Predictions of a model fitted to DFT for known or invented materials

BaAs2F8 (space group C2/m) | ML-rev-vdW-DF2 | estimated bandgap: 4.83 eV
Lu2Au3Al5 intermetallic (space group Cmc2_1) | ML-DFT-r2SCAN | estimated bandgap: 0.00 eV
zirconium ruthenium oxide ZrRu2O7 (space group Pnna) | ML-r²SCAN+rVV10 | estimated bandgap: 0.40 eV
Li2NiGa intermetallic (space group F-43m) | ML-DFT-r2SCAN | estimated bandgap: 0.00 eV
manganese niobium germanide Mn2NbGe (space group C2/m) | ML-DFT-r2SCAN | estimated bandgap: 0.00 eV
InTiAg4Zn2 intermetallic (space group P4/mmm) | ML-DFT-r2SCAN | estimated bandgap: 0.00 eV
Mo3Pd4Zn7 intermetallic (space group C2/m) | ML-DFT-r2SCAN | estimated bandgap: 0.00 eV
barium aluminum arsenide Ba3AlAs3 (space group P6_3mc) | ML-r²SCAN+rVV10 | estimated bandgap: 0.82 eV
BaFe5Rh3O11 (space group R-3m) | ML-r²SCAN+U | estimated bandgap: 0.11 eV
ZnGaB2Te3Pt3 (space group R32) | ML-DFT-r2SCAN | estimated bandgap: 0.00 eV
sodium indium iodide Na3InI6 (space group C2) | ML-r²SCAN+rVV10 | estimated bandgap: 2.26 eV
Zr10Pd2Rh3Au5 intermetallic (space group I4_1/amd) | ML-DFT-r2SCAN | estimated bandgap: 0.00 eV
Ru3Sn4Fe3 intermetallic (space group Im-3m) | ML-DFT-r2SCAN | estimated bandgap: 0.00 eV
BaSr4Te5 (space group P21/c) | ML-r²SCAN+rVV10 | estimated bandgap: 2.06 eV
Ca6CBi2 (space group Fm-3m) | ML-r²SCANh | estimated bandgap: 0.57 eV
RbSiTe2 (space group I-42m) | ML-DFT-r2SCAN | estimated bandgap: 1.93 eV